Approximate values: calculated results with some random noise added.

For the (2+/0) level's depth below the conduction band minimum of the O_N–O_N complex in wurtzite GaN (P6_3mc), approximate DFT-HSE06 yields about -0.28 eV.
With exchange and correlation described by approximate DFT-r2SCAN, the ΔE (substituting for Si in bulk Si0.5Ge0.5, relative to the main interface site) for P substituting for Ge or Si at the Si0.5Ge0.5/Si(001) heterointerface (1.69×10¹⁴ per cm²) (remark: the alloy is an ordered stand-in) is about 0.2 eV.
For a system consisting of the F_O–Vac_Zn complex in wurtzite ZnO, the approximate DFT-HSE06 E_b (energy cost of separating the pair) for neutral defects is 2.92 eV.
The energy of segregation from the bulk for Sb for Si in plane 3 (site 1, with 3 Ge and 1 Si as neighbours) at a contact of amorphous Ti0.50(Si,Ge)0.50 on Si0.5Ge0.5, sample 7, according to approximate r²SCAN (VASP, relaxed), is -0.49 eV.
The value we adopt for the approximate r²SCAN+rVV10 with HSE06 band edges n-type Schottky barrier height of a P6_3/mmc Ti2AlN(0001)/Cmc2_1 BaZnF4(110) stack (remark: this method failed a lab check: a barrier's change between two metals on one substrate) is 1.03 eV.
